Properties predicted by machine learning for possibly hypothetical materials (not calculations).

When ZrAlNi6Ge2 (Cmme) is calculated with ML-r2SCAN, the transport spin polarization is 11 %.
When Fe2Zr7 (P-31m) is calculated with ML-r2SCAN, the transport spin polarization is 7 %.
When trigonal Ba3Mg2PuO9 (P-3m1) is calculated with ML-r2SCAN, the transport spin polarization is -77 %.
When tetragonal Fe2Y4In2C (I4/mmm) is calculated with ML-r2SCAN, the transport spin polarization is 20 %.
When tetragonal Ti5V2Zn (I4/mmm) is calculated with ML-r2SCAN, the transport spin polarization is 6 %.
When MgEu2ReO6 (I4mm) is calculated with ML-r2SCAN, the transport spin polarization is 97 %.
When Al3Cu (Pnma) is calculated with ML-r2SCAN, the transport spin polarization is 15 %.
We ran ML-r2SCAN on tetragonal BaB4OsPd3 (P4mm) and found that its transport spin polarization is 6 %.
When monoclinic Pa3Zn9Ni7Sn8B6 (C2/m) is calculated with ML-r2SCAN, the transport spin polarization is -7 %.
When tetragonal Ta3VMn4 (P4/mmm) is calculated with ML-r2SCAN, the transport spin polarization is -6 %.
We ran ML-r²SCAN+rVV10 on rhombohedral K4PaPu3S8 (R-3m) and found that its transport spin polarization is 100 %.
When orthorhombic La4CoSi3 (Pmm2) is calculated with ML-r2SCAN, the transport spin polarization is 8 %.